These calculated values have been blurred a little, so none is exact

HfO2, Ag in interstitial configuration in the 0 charge state, polar orthorhombic, unpaired electrons: 1 / approximate r2SCAN / migration barrier (along [0 0 1]): 1.7 eV
SiO2 [P3221], interstitial Hf diffusion, α-quartz, charge +4 / approximate r2SCAN (remark: r2SCAN's barrier changed by +0.37 eV from the smaller supercell to the larger, so it may not be converged in the cell's size) / migration enthalpy (along [0 0 1]): 1.09 eV
silicon, vacancy-mediated N_Si (V_Si partner) [0], unpaired electrons: 1 / approximate r2SCAN (remark: The program warned of excitonic_instability at the lowest form or on the highest hop, so an electronic state may not be the lowest) / diffusion barrier (in all three dimensions): 2.46 eV
InP [F-43m], N migration by the vacancy mechanism, zinc-blende, on P's site, paired with a vacancy of P, charge -1 / approximate HSE06 / migration energy (in all three dimensions): 2.44 eV
β-Si3N4, interstitially diffusing O in charge state 0 / approximate r2SCAN / migration barrier (along [0 0 1]): 0.95 eV
C54 TiSi2, vacancy-mediated Zn_Ti (V_Ti partner) / approximate r2SCAN / energy barrier for diffusion (excluding formation) (along [1 0 -1]): 3.25 eV
ZnS, Pt_i carrying total charge 0, zinc-blende / approximate HSE06 / kinetic barrier to long-range diffusion (in all three dimensions): 0.9 eV
Y2O3, N_O–V_O complex in the +1 charge state, bixbyite / approximate r2SCAN / migration energy (in all three dimensions): 1.39 eV
GeO2, B in interstitial configuration in the +1 charge state, α-quartz / approximate r2SCAN / migration energy (in all three dimensions): 3.07 eV
LiTaO3 [R3c], migration of interstitial Sb, rhombohedral, charge +3 / approximate HSE06 / migration enthalpy (within the (0 0 1) plane): 4.87 eV
cubic BN, interstitial Hf with charge +2 / approximate r2SCAN / migration barrier (in all three dimensions): 4.1 eV
ZnSe [F-43m], S migration by the vacancy mechanism, zinc-blende, on Se's site, paired with a vacancy of Se, charge +2 / approximate HSE06 / activation energy for migration (in all three dimensions): 1.7 eV
zinc-blende AlAs, S_As bound to a nearest-neighbour As vacancy carrying total charge +2 / approximate r2SCAN (remark: The guest and the vacancy have formal charges of one sign, so they may repel, and be kept together only by the definition) / migration energy (in all three dimensions): 1.84 eV
ZrSiO4 [I41/amd], +2 state of interstitial Mg atoms, zircon-type / approximate r2SCAN / energy barrier for diffusion (excluding formation) (along [0 0 1]): 0.04 eV
La2O3 [P-3m1], interstitial Ca diffusion, hexagonal, charge +2 / approximate r2SCAN / migration barrier (within the (0 0 1) plane): 1.21 eV
In0.5Ga0.5As, with In and Ga in alternate (001) planes (the real alloy is mostly random), Pt_i in the 0 charge state / approximate r2SCAN / diffusion barrier (in all three dimensions): 0.33 eV
Ni [Fm-3m], F migration by the interstitial mechanism, fcc / approximate r2SCAN / kinetic barrier to long-range diffusion (in all three dimensions): 1.4 eV
HfSiO4 [I41/amd], interstitial Sn diffusion, zircon-type, charge 0 / approximate HSE06 (remark: The lowest form's or the saddle's largest moves, in the smaller cell and then in HSE06, add up to over 0.8 Å, so HSE06's value is less sure) / diffusion barrier (along [0 0 1]): 0.41 eV
wurtzite BeO, mobile interstitial Na in charge state +1 / approximate r2SCAN / diffusion barrier (within the (0 0 1) plane): 0.8 eV
ZnTe, interstitial B, q = -1, zinc-blende / approximate r2SCAN / kinetic barrier to long-range diffusion (in all three dimensions): 0.75 eV
Y3Al5O12 [Ia-3d], interstitial Cl atom in the +1 charge state, garnet / approximate r2SCAN / migration barrier (in all three dimensions): 1.39 eV
orthorhombic Si2N2O, Sn(i) carrying total charge 0 / approximate HSE06 / migration barrier (along [0 0 1]): 0.43 eV
NiSi2, Nb on the Ni site paired with a Ni vacancy, fluorite-type / approximate r2SCAN (remark: The r2SCAN search in 96 sites also met a path whose top is at only about 2.6 eV) / diffusion barrier (in all three dimensions): 2.6 eV
TiO2 [I41/amd], vacancy-mediated Si_Ti (V_Ti partner) [-4], anatase / approximate r2SCAN / migration barrier (along [1 0 0]): 2.22 eV
WSe2 [P63/mmc], interstitial iron diffusion, bulk 2H, charge +1, unpaired electrons: 3 / approximate r2SCAN / energy barrier for diffusion (excluding formation) (within the (0 0 1) plane): 0.33 eV
Cu [Fm-3m], interstitial fluorine diffusion, fcc / approximate r2SCAN / diffusion barrier (in all three dimensions): 0.14 eV
ZrN, interstitial F, rock-salt / approximate r2SCAN / diffusion barrier (in all three dimensions): 1.59 eV